Ba4Bi3PS10 [P2/c]
functional: ML-r2SCAN
electron mass (along c): 0.66 m_e

BaLaOP [R3m]
functional: ML-r2SCAN
electron mass (along c): 0.56 m_e

CdBAsS4 [Pnma]
functional: ML-r2SCAN+rVV10
electron mass (along c): 1.24 m_e

CaGe2B6AsP7 [P42mc]
functional: ML-r2SCAN
electron mass (along c): 0.80 m_e

C8H12I2Se [C2/c]
functional: ML-r2SCAN+rVV10
electron mass (along c): 1.30 m_e

Li3AlAs2 [I-42d]
functional: ML-r2SCAN
electron mass (along c): 0.49 m_e

Rb2Ca2TiOs2O14 [Pmm2]
functional: ML-r2SCAN
electron mass (along c): 9.4 m_e

Sr2Cu2InAlO7 [Ima2]
functional: ML-r2SCAN+U
electron mass (along c): 1.06 m_e

Ba4La3TiCu3S12 [Cmcm]
functional: ML-r2SCAN+rVV10
electron mass (along c): 3.9 m_e

K2IrF5 [P4/mmm]
functional: ML-r2SCAN
electron mass (along c): 0.98 m_e

Mg5Cu2N4 [P1]
functional: ML-r2SCAN
electron mass (along c): 0.33 m_e

SrCd(PdO3)2 [R-3]
functional: ML-r2SCAN
electron mass (along c): 5.7 m_e

Ba3MgIrO6 [R-3c]
functional: ML-r2SCAN
electron mass (along c): 5.3 m_e

Sc2ZrSnO6 [P21/m]
functional: ML-r2SCAN
electron mass (along c): 1.48 m_e

CaGa2SnO6 [R3]
functional: ML-r2SCAN
electron mass (along c): 0.30 m_e

MgAlPTe [R3m]
functional: ML-r2SCAN
electron mass (along c): 0.46 m_e

SrLaCuO3 [Pnma]
functional: ML-r2SCAN
electron mass (along c): 2.20 m_e

Dy3N2SeBr [Pnma]
functional: ML-r2SCAN+rVV10
electron mass (along c): 1.84 m_e

GdBiO3 [R3c]
functional: ML-r2SCAN
electron mass (along c): 0.80 m_e

RbKCS3 [P-1]
functional: ML-r2SCAN
electron mass (along c): 2.01 m_e

NaZnVO4 [I-4]
functional: ML-r2SCAN
electron mass (along c): 3.7 m_e

ZnMn2TeO6 [R3]
functional: ML-r2SCAN+U
electron mass (along c): 0.40 m_e

SrZnOSe [P1]
functional: ML-r2SCAN
electron mass (along c): 0.284 m_e

CsBaTeI [R3m]
functional: ML-r2SCAN+rVV10
electron mass (along c): 0.55 m_e